The following values are all machine-learning estimates of the named functional's results, rather than calculations or measurements. Some random noise has been added.

With the ML-estimated r2SCAN+rVV10 functional, the work of separation after relaxation for the Cr (110)/anti-CdI2-type Ta<sub>2</sub>C (01-11) interface after the addition of 10.3 Cl atoms per square nanometre (remark: this method has passed no lab check, and failed one on pairs that react) works out to 1.0 J m-2.
Within ML-estimated r2SCAN meta-GGA, the separation energy per unit area (after relaxation, impurity kept on the side that minimizes the energy) for Co (0001) deposited over 6.0e14 Ti atoms per square centimetre on Al-terminated 211 MAX-type V<sub>2</sub>AlC (0001) (remark: not checked against measurements) comes to 2.47 J m-2.
The ML-estimated r2SCAN+rVV10 number for the film-substrate work of separation (including relaxation, with the impurity remaining on the surface where it is more stable) of the Ag (111)/C40-type VSi<sub>2</sub> (11-21) interface with Cl at 5.7 atoms per nm² (remark: this method has passed no lab check, and failed one on pairs that react) is 0.70 J m-2.
In ML-estimated r2SCAN meta-GGA, the relaxed work of separation associated with Pb (111) bonded to molybdenum disilicide-type MoSi<sub>2</sub> (001) with Mg at a dose of 2.9e14 cm^-2 in between (remark: not checked against measurements) is about 1.1 J m-2.
The predicted work of separation for a film of Pd (111) on orthorhombic perovskite-type SrSnO<sub>3</sub> (001) with an amount of Cl equivalent to 3/4 ML at the interface (remark: not checked against measurements), using ML-estimated r2SCAN meta-GGA, is 0.3 J m-2.
For the interface between Zn (0001) and Ti-terminated 211 MAX-type Ti<sub>2</sub>AlC (0001) containing B impurities at 3.5e14 cm⁻² (remark: not checked against measurements), we find the ML-estimated r2SCAN meta-GGA impurity-modified work of separation to be 3.2 J m-2.
